Rough figures, taken from calculations and perturbed at random

approximate HSE06 run on TiO2 (space group I41/amd), Ta_i carrying total charge +5, anatase (remark: In r2SCAN a form with the displaced host atom further from the guest, or the host further rearranged, lies up to 0.3 eV below the lowest compact form) finished: rate-limiting migration barrier (in all three dimensions) = 1.56 eV
approximate HSE06 run on bixbyite In2O3, As interstitial in charge state +5 (remark: r2SCAN's barrier changed by -0.31 eV from the smaller supercell to the larger, so it may not be converged in the cell's size; In r2SCAN a form with the displaced host atom further from the guest, or the host further rearranged, lies up to 0.2 eV below the lowest compact form) finished: diffusion barrier (in all three dimensions) = 1.52 eV
approximate r2SCAN run on GeO2 (space group P42/mnm), carbon migration by the interstitial mechanism, rutile, charge +2 finished: kinetic barrier to long-range diffusion (in all three dimensions) = 2.77 eV
approximate HSE06 run on LaAlO3, Zn interstitial [+2], rhombohedral finished: long-range migration barrier (in all three dimensions) = 1.38 eV
approximate r2SCAN run on 3C-SiC, interstitial K atoms, q = +1, unpaired electrons: 2 (remark: If the spin changes on the way, to 0 unpaired electrons, the barrier in r2SCAN could be as low as 1.42 eV; If the spin changes on the way, to 0 unpaired electrons, the barrier in HSE06 could be as low as 1.24 eV) finished: migration barrier (in all three dimensions) = 1.57 eV
approximate r2SCAN run on C (space group Fd-3m), Al_int in the +3 charge state, diamond-cubic finished: energy barrier for diffusion (excluding formation) (in all three dimensions) = 1.4 eV
approximate HSE06 run on HfO2 (space group Pca21), migration of interstitial copper, polar orthorhombic, charge +2, unpaired electrons: 1 finished: rate-limiting migration barrier (along [0 0 1]) = 2.32 eV
approximate r2SCAN run on Si, In_Si–V_Si complex, q = 0, diamond-cubic, unpaired electrons: 1 finished: energy barrier for diffusion (excluding formation) (in all three dimensions) = 2.1 eV
approximate r2SCAN run on orthorhombic YF3, Ca interstitial in the +2 charge state finished: rate-limiting migration barrier (along [0 1 0]) = 0.76 eV
approximate HSE06 run on Y2O3 (space group Ia-3), beryllium hopping via vacancies, bixbyite, on Y's site, paired with a vacancy of Y, charge -4 (remark: The guest and the vacancy have formal charges of one sign, so they may repel, and be kept together only by the definition) finished: rate-limiting migration barrier (in all three dimensions) = 2.22 eV
approximate r2SCAN run on hcp Ru, Mo_Ru + V_Ru complex finished: migration barrier (in all three dimensions) = 2.18 eV
approximate r2SCAN run on SnO, Si_int in the 0 charge state, tetragonal (remark: In r2SCAN a form with the displaced host atom further from the guest, or the host further rearranged, lies up to 0.2 eV below the lowest compact form; In r2SCAN, at the lowest form, the triplet lies only +0.07 eV from the closed shell before it relaxes, and no path was calculated in it) finished: migration barrier (within the (0 0 1) plane) = 1.74 eV